| Formula | Method | Work per unit area to rigidly separate the interface [J/m2] |
|---|---|---|
| monolayer BiOBr on Ti2CCl2 | ML-r²SCAN+rVV10 | 0.2 |
| monolayer GeS on 1T-TaSe2 | ML-r²SCAN+rVV10 | 0.3 |